Estimates, from a fitted model

Columns: ML-estimated band gap [eV]; ML-estimated heat conductivity [W/(m K)]; ML-estimated melting temperature [K]
CsKCaGd₂Te₅, 2.12 0.84 1600
Eu₀.₆Ba₀.₄LiPSe₄, 1.98 0.83 1000
AlAs₀.₁P₀.₉, 2.33 25.7 2200
Sr₉B₂C₄Cl₈, 1.81 1.34 1300
CuPSe₀.₉₉S₀.₀₁, 1.20 2.37 970
Ba₀.₈₅Sr₀.₁₅CrTeF, 1.20 2.36 1500
Cs₂P₂S₄, 2.93 1.08 720
CdK₂GeBi₀.₁₅Se₃.₈₅, 2.27 0.65 1000
Ge₀.₁₃TePb₀.₈₇, 0.30 1.33 1100
K₄Sn₂BiI₃O₁₅, 3.34 0.77 1000
Ga₀.₇Sb₁.₃Se₀.₀₀₃, 0.50 3.93 750
Nb₂GeTe₄, 0.23 1.42 1400
Rb₂GeAu₂S₄, 2.90 0.76 970
Rb3AlAs2, 1.25 0.89 1000
Na2SrSn0.7Si0.3S4, 3.32 1.07 1300
Na₂.₈₅Rb₀.₁₅Bi, 0.11 1.08 950
LiBS₃O₈, 5.57 2.37 570
CdCr2Te4, 0.68 2.19 1300
Ir₆In₃₂Se₂₁, 0.92 1.07 1200
MnSnS₂, 1.37 1.20 1200
Sn₀.₃₉₈₂Ge₀.₅₉₇₄Te, 0.48 0.97 790
Sc3TiSe7, 0.24 1.10 1600
AgI0.75Br0.25, 2.51 0.195 730
GaSiAg₂Se₃, 2.13 0.422 970
K₂TiGa₂Se₆, 1.52 0.81 1000
K₂HgSe₂, 2.38 0.87 920
PrP₂BiO₈ [I4₁/amd], 4.48 1.91 1500
Ba8Tl2IrO14, 0.83 1.23 1600
Mg2NBr0.75Cl0.25, 3.65 3.75 1500
LiC₆I₄O₂ [P2₁/c], 2.18 1.61 620
K₂NaLaBr₆, 5.15 0.63 860
Ag₂Cd₃Te₄, 1.22 0.84 1100